Neural-network predictions for possibly hypothetical materials

[ML-r2SCAN+U] Sm7Mo7O30 (P-1): mean electron mass = 7.3 m_e
[ML-r2SCAN] orthorhombic K₃B₅O₈(OH)₂ (Fdd2): mean electron mass = 0.59 m_e
[ML-r2SCAN+rVV10] Rb2H2SeSO4 (P21/m): mean electron mass = 1.75 m_e
[ML-r2SCAN+U+rVV10] Mg3Cu2H18C12N4O19 (P21): mean electron mass = 27.6 m_e
[ML-r2SCAN+rVV10] monoclinic KZnGaBr₄ (P2₁/m): mean electron mass = 0.81 m_e
[ML-r2SCAN] rhombohedral La₂IrOF₇ (R-3m): mean electron mass = 7.7 m_e
[ML-r2SCAN+rVV10, without spin-orbit coupling, over all directions] KTlSiSe3 (C2/m): mean electron mass = 0.81 m_e
[ML-r2SCAN+rVV10] monoclinic (N₂H₆)(HPO₃F)₂ (C2/c): mean electron mass = 0.61 m_e
[ML-r2SCAN+U] triclinic Lu₂FeRuO₆ (P-1): mean electron mass = 5.8 m_e
[ML-r2SCAN+rVV10] monoclinic RbNaLi₆Si₈O₂₀ (C2/m): mean electron mass = 0.56 m_e
[ML-r2SCAN] hexagonal Fr₂HfF₆ (P-62m): mean electron mass = 0.47 m_e
[ML-r2SCAN+rVV10] tetragonal Rb₂TcI₂Cl₄ (I4/mmm): mean electron mass = 5.0 m_e
[ML-r2SCAN+rVV10] triclinic Fr₂CsSb (P-1): mean electron mass = 0.194 m_e
[ML-r2SCAN+rVV10] monoclinic Sn₅Ge₅Sb₁₂O₅₀ (Pm): mean electron mass = 0.29 m_e
[ML-r2SCAN+rVV10] Sr2GaAlSe5 (Cmc21): mean electron mass = 0.34 m_e
[ML-r2SCAN+rVV10] Ti4H6O7Sr (P21): mean electron mass = 4.7 m_e